| crystal | space group | functional | remark | result |
|---|---|---|---|---|
| Be(0001) grown on TaRu(110) | - | ML-r2SCAN+rVV10 | - | Φ(Be) − Φ(TaRu) 0.75 eV |
| Dy6Bi5Te | C2/m | ML-r2SCAN+rVV10 | - | absorptive part of the interband relative permittivity at 2 eV 13.1 |
| Ca3In2F12 | P4/mbm | ML-r2SCAN | - | Pugh's ratio B/G 2.74 |
| IrSn/In2AsP(001) interface | - | ML-r2SCAN with HSE06 band edges | this method failed a lab check | φBp 0.73 eV |